{"formula": "Ga3La4", "sg": "R-3", "xc": "ML-r²SCAN", "maximum ρλ over the transport axes [×10⁻¹⁶ Ω m²]": 34.5}
{"formula": "Pt5Au", "sg": "P4/mmm", "xc": "ML-r²SCAN", "maximum ρλ over the transport axes [×10⁻¹⁶ Ω m²]": 8.0}
{"formula": "ScSi3Cd6", "sg": "P2_1/m", "xc": "ML-r2SCAN+rVV10", "maximum ρλ over the transport axes [×10⁻¹⁶ Ω m²]": 67}
{"formula": "Rh2NbHfSi4", "sg": "P4mm", "xc": "ML-r²SCAN", "maximum ρλ over the transport axes [×10⁻¹⁶ Ω m²]": 29.7}
{"formula": "Ti5Si2C3", "sg": "R-3m", "xc": "ML-r²SCAN", "maximum ρλ over the transport axes [×10⁻¹⁶ Ω m²]": 29.9}
{"formula": "NiZn6V18Al3Sc3Ge2", "sg": "P-62m", "xc": "ML-r²SCAN", "maximum ρλ over the transport axes [×10⁻¹⁶ Ω m²]": 51}
{"formula": "Pt4Bi3Ag2Ni4Mg2", "sg": "Pm", "xc": "ML-r²SCAN", "maximum ρλ over the transport axes [×10⁻¹⁶ Ω m²]": 27.2}
{"formula": "Ga2NiCo", "sg": "P4/mnc", "xc": "ML-r²SCAN", "maximum ρλ over the transport axes [×10⁻¹⁶ Ω m²]": 11.4}
{"formula": "Hg5Os3Ca2", "sg": "C2", "xc": "ML-r²SCAN", "maximum ρλ over the transport axes [×10⁻¹⁶ Ω m²]": 52}
{"formula": "Zn3Au4NiCa2", "sg": "P-4m2", "xc": "ML-r²SCAN", "maximum ρλ over the transport axes [×10⁻¹⁶ Ω m²]": 21.9}
{"formula": "W4Y3Ca21N4", "sg": "P31m", "xc": "ML-r2SCAN+rVV10", "maximum ρλ over the transport axes [×10⁻¹⁶ Ω m²]": 93}
{"formula": "Y2MnPt3Ge4", "sg": "Pmmm", "xc": "ML-r²SCAN", "maximum ρλ over the transport axes [×10⁻¹⁶ Ω m²]": 62}
{"formula": "ordered YSe0.25S0.75", "sg": "Cmmm", "xc": "ML-r2SCAN+rVV10", "maximum ρλ over the transport axes [×10⁻¹⁶ Ω m²]": 23.7}
{"formula": "V3W2Si", "sg": "R-3m", "xc": "ML-r²SCAN", "maximum ρλ over the transport axes [×10⁻¹⁶ Ω m²]": 15.1}
{"formula": "Au4Pt3PdBiLa2", "sg": "P6_3/mmc", "xc": "ML-r²SCAN", "maximum ρλ over the transport axes [×10⁻¹⁶ Ω m²]": 36.5}
{"formula": "Mg4Ag2Cu", "sg": "P1", "xc": "ML-r²SCAN", "maximum ρλ over the transport axes [×10⁻¹⁶ Ω m²]": 16.7}
{"formula": "Co21Fe6AlSr7B9", "sg": "Pm", "xc": "ML-r²SCAN", "maximum ρλ over the transport axes [×10⁻¹⁶ Ω m²]": 78}
{"formula": "Ag4NiFeLa2", "sg": "Amm2", "xc": "ML-r²SCAN", "maximum ρλ over the transport axes [×10⁻¹⁶ Ω m²]": 36.1}
{"formula": "Rh12InZn7Sc8", "sg": "P-3m1", "xc": "ML-r²SCAN", "maximum ρλ over the transport axes [×10⁻¹⁶ Ω m²]": 21.4}
{"formula": "Pd5RhSi", "sg": "P4/mmm", "xc": "ML-r²SCAN", "maximum ρλ over the transport axes [×10⁻¹⁶ Ω m²]": 14.2}
{"formula": "Au5Ag2Pd4", "sg": "P-1", "xc": "ML-r²SCAN", "maximum ρλ over the transport axes [×10⁻¹⁶ Ω m²]": 16.0}
{"formula": "V2ZnTiSm2O2", "sg": "P-4m2", "xc": "ML-r²SCAN", "maximum ρλ over the transport axes [×10⁻¹⁶ Ω m²]": 88}
{"formula": "CuCdHf4P2", "sg": "Pm", "xc": "ML-r²SCAN", "maximum ρλ over the transport axes [×10⁻¹⁶ Ω m²]": 43.1}
{"formula": "Ni2Ba3GeSi", "sg": "Imm2", "xc": "ML-r²SCAN", "maximum ρλ over the transport axes [×10⁻¹⁶ Ω m²]": 111}
{"formula": "Zn11CoZr", "sg": "C2/m", "xc": "ML-r²SCAN", "maximum ρλ over the transport axes [×10⁻¹⁶ Ω m²]": 24.1}
{"formula": "MgSc3Pd2", "sg": "Pmc21", "xc": "ML-r²SCAN", "maximum ρλ over the transport axes [×10⁻¹⁶ Ω m²]": 31.6}
{"formula": "TiFeSn", "sg": "Pnma", "xc": "ML-r²SCAN", "maximum ρλ over the transport axes [×10⁻¹⁶ Ω m²]": 53}
{"formula": "Au2InFe", "sg": "P4/mmm", "xc": "ML-r²SCAN", "maximum ρλ over the transport axes [×10⁻¹⁶ Ω m²]": 18.3}
{"formula": "NbCo5", "sg": "Cm", "xc": "ML-r²SCAN", "maximum ρλ over the transport axes [×10⁻¹⁶ Ω m²]": 16.4}
{"formula": "MgMn2S", "sg": "C2/m", "xc": "ML-r²SCAN", "maximum ρλ over the transport axes [×10⁻¹⁶ Ω m²]": 89}
{"formula": "AlSr2O4", "sg": "I4/mmm", "xc": "ML-r²SCAN", "maximum ρλ over the transport axes [×10⁻¹⁶ Ω m²]": 65}
{"formula": "InAg2Ba2", "sg": "C2/c", "xc": "ML-r²SCAN", "maximum ρλ over the transport axes [×10⁻¹⁶ Ω m²]": 36.6}